Surrogate-model predictions for real and hypothetical materials (not simulated directly):

ML-r²SCAN+U run on GaCoZnO4 (R3m) finished: hole effective mass m_p* = 4.3 m0
ML-r²SCAN with HSE06 band edges run on Mo3BiLiO8 (P3m1), V_O defect (remark: further charges may be stable) finished: E(-1/0) - E_VBM = 1.66 eV
ML-r²SCAN+rVV10 with HSE06 band edges run on 1L-α-In2Se3 (octahedral In down) on a W(110) electrode (remark: this method failed a lab check) finished: electron injection barrier = 0.22 eV
an ML model of the study of adsorption in HSE06 (starting from r²SCAN's structures) run on HgSc2Se4(210) (Fd-3m) finished: adsorption energy E_ads of H at the HSE06 level = 0.24 eV
ML-r²SCAN+rVV10 run on Si45As27S28 glass (remark: a learned potential made the glass) finished: Young's modulus of elasticity = 43.7 GPa
ML-DFT-HSE06 run on MoSr4S6(010) (C2/c), from the bulk band edges finished: valence band maximum below the vacuum level = 3.81 eV
ML-DFT-r2SCAN run on C24H22N4O8S2(010) (P-1) finished: surface energy per unit area = 0.07 J m⁻²
ML-DFT-r2SCAN run on CsFeO2 (Pna21), (010) surface, from the bulk band edges finished: valence band maximum below the vacuum level = 4.24 eV
ML-DFT-r2SCAN run on Cs3Al3W8Se5O26 (P-1) finished: total (electronic + ionic) dielectric constant = 7.6
ML-DFT-r2SCAN run on Ba5Ru2O9 (P321) finished: total (electronic + ionic) dielectric constant = 19.7
ML-r²SCAN+U run on Au6Zn2Sr3K4O10 (P3121) finished: hole effective mass m_p* = 6.1 m0
ML-r²SCAN+rVV10 run on ordered Al2Si0.25Ge0.75Te0.75Se0.25(110) (C2/c) finished: valence band maximum below the vacuum level = 5.01 eV